Estimates from a network trained on simulations for possibly hypothetical materials.

ML-DFT (r2SCAN) run on TiC/GaSb(110) interface finished: interface energy = 0.87 J/m²
ML-DFT (r2SCAN) run on RhSeCl (P3m1) finished: electronic permittivity by r2SCAN = 8.9
ML-r²SCAN+rVV10 run on (130) Ga1 Nb1 Y1 surface (Cmcm) finished: work function = 3.72 eV
ML-DFT (r2SCAN) run on Ge2 Rh1 Sc2 (C2/m) finished: formation energy = -0.98 eV/atom
ML-DFT (r2SCAN) run on La3RhC4 (Immm), (031) surface finished: work function = 2.50 eV
ML-DFT (r2SCAN) run on As2 Au5 Ti2 (P-1), neutral V_Au, Au-rich finished: formation energy = 0.46 eV
ML-DFT (r2SCAN) run on Cs2CuSb (Cmcm) (remark: without LO-TO splitting) finished: highest zone-center phonon = 223 cm-1
ML-DFT (r2SCAN) run on Nd6Gd2Te8SeS3 (C2/m) finished: electronic permittivity by r2SCAN = 8.4
an ML model of the study of adsorption in HSE06 (starting from r²SCAN+rVV10's structures) run on (10-12) K1 Mg1 P1 surface (P63/mmc) finished: adsorption energy of S by HSE06 = -1.26 eV
ML-DFT (r2SCAN) run on Ba1 N3 Nb1 Sn1 (P212121) finished: electronic permittivity = 7.00
ML-hybrid DFT (HSE06) run on As4 Cd1 Ga4 S1 (R3m), C_As (remark: further charges may be stable) finished: transition level above valence band (0/-1) = 0.04 eV
ML-DFT (r2SCAN) run on C5 F2 La2 O15 Sr3 (C2/m) finished: hole mass = 4.4 m_e